Surrogate-model predictions

| compound | functional | remark | W_sep [J m-2] |
|---|---|---|---|
| P6222 CrSi2(10-10) on Pn-3m Cu2O(110) | estimated r2SCAN+rVV10 | - | 3.08 |
| P3121 Te(10-10) on Pnma GaO2H(100) | estimated r2SCAN+rVV10 | - | 0.29 |
| Hf₅Te₄ (110)/TiN (100) stack | estimated r2SCAN+rVV10 | - | 1.06 |
| TbZn (100)/BaCu₂S₂ (101) stack | estimated r2SCAN+rVV10 | this method failed a lab check: work of separation | 2.47 |
| InGaN₂ (010) [wurtzite (10-10)]/Fe₂O₃ (01-12) stack | estimated r2SCAN+rVV10 | - | 1.42 |
| Fm-3m Co2FeAl(110) on Pmmn CrSBr(001) | estimated r2SCAN+rVV10 | this method failed a lab check: work of separation | 0.29 |
| P-6m2 ZrTe(11-20) on I41md NbAs(101) | estimated r2SCAN+rVV10 | - | 1.84 |
| P-4m2 AlInAs2(112) [zincblende (110)] on Pnma SrZrO3(001) | estimated r2SCAN+rVV10 | - | 1.51 |